# Values estimated by a neural network for possibly hypothetical materials (not simulated directly)

Ca<sub>4</sub>GeTe<sub>3</sub> in No. 65 was studied in ML-r²SCAN+rVV10, where its modulus of rigidity equals 25 GPa.

Within ML-r²SCAN+rVV10, PaICl<sub>6</sub> in No. 2 is found to have a m<sub>h</sub>* of 5 m₀.

In<sub>2</sub>Pt<sub>2</sub>O<sub>5</sub> in No. 84 was studied in ML-r2SCAN (remark: without LO-TO splitting), where its highest-frequency Γ mode without LO–TO splitting equals 666 cm⁻¹.

VCo<sub>6</sub>MoRu<sub>8</sub> in No. 7 was studied in ML-r2SCAN, where its bulk elastic modulus equals 260 GPa.